Machine-learning estimates, not calculations

According to surrogate HSE06, a Cu interstitial paired with a H atom at an interstitial site in h-BN [P63/mmc] has a binding energy of the pair in charge state 0 of 2.15 eV.

According to ML-predicted HSE06, a complex of molybdenum at a hafnium site and silicon replacing an oxygen atom in monoclinic HfO2 [P21/c] has a binding energy (positive if they attract) (Mo_Hf(+2) + Si_O(+2) → Mo_Hf–Si_O(+4)) of 0.52 eV.